# Predictions of a model fitted to DFT

We ran ML-r2SCAN on AgMg(CO3)2 (P-1) (at 300 K) and found that its isotopically pure lattice thermal conductivity is 6.5 W/(m K).
We ran ML-r2SCAN on CsTaAsN (P63mc) (temperature: 300) and found that its lattice contribution to the thermal conductivity at 300 K (directional average, single isotope per element, r2SCAN + BTE) is 5.3 W/(m K).
We ran ML-r2SCAN on Gd₂MgO₄ (P-3m1, #164) and found that its lattice contribution to the thermal conductivity at 300 K (directional average, single isotope per element, r2SCAN + BTE) is 3.9 W/(m K).
We ran ML-r2SCAN+U on RbSn₂VF₈ (P-1, #2) (at 300 K) and found that its isotopically pure lattice thermal conductivity is 0.99 W/(m K).
We ran ML-r2SCAN on Zr₂SnPbO₈ (Pc, #7) and found that its lattice contribution to the thermal conductivity at 300 K (directional average, single isotope per element, r2SCAN + BTE) is 6.1 W/(m K).
When SiTe2 (P21/c) (temperature: 300) is calculated with ML-r2SCAN+rVV10, the lattice contribution to the thermal conductivity at 300 K (directional average, single isotope per element, r2SCAN + BTE) is 1.19 W/(m K).
We ran ML-r2SCAN+U on Na₂UGeO₆ (P4₂/m, #84) (at 300 K) and found that its isotopically pure lattice thermal conductivity is 1.62 W/(m K).
We ran ML-r2SCAN on SnO (P2₁3, #198) (at 300 K) and found that its isotopically pure lattice thermal conductivity is 4.5 W/(m K).
When Cd₄SiSn₃Sb₆P₂ (P2/c, #13) is calculated with ML-r2SCAN, the lattice contribution to the thermal conductivity at 300 K (directional average, single isotope per element, r2SCAN + BTE) is 1.91 W/(m K).
We ran ML-r2SCAN+U on LaVO3 (R-3c) (at 300 K) and found that its isotopically pure lattice thermal conductivity is 4.4 W/(m K).
When Bi₂SeO₆ (Pca2₁, #29) (at 300 K) is calculated with ML-r2SCAN, the isotopically pure lattice thermal conductivity is 1.62 W/(m K).
When CaZnAs (C2/m, #12) (at 300 K) is calculated with ML-r2SCAN+rVV10, the isotopically pure lattice thermal conductivity is 3.7 W/(m K).
When AgCu4I5 (I-4) (temperature: 300) is calculated with ML-r2SCAN+rVV10, the lattice contribution to the thermal conductivity at 300 K (directional average, single isotope per element, r2SCAN + BTE) is 0.85 W/(m K).
We ran ML-r2SCAN on Zr3Pt2CuInSn2 (Imm2) (at 300 K) and found that its isotopically pure lattice thermal conductivity is 9.2 W/(m K).
When Pr₄O₄Se₃ (Amm2, #38) (at 300 K) is calculated with ML-r2SCAN, the isotopically pure lattice thermal conductivity is 5.4 W/(m K).
When K₉Ge₁₂As₈Se₃ (P2, #3) (at 300 K) is calculated with ML-r2SCAN+rVV10, the isotopically pure lattice thermal conductivity is 0.59 W/(m K).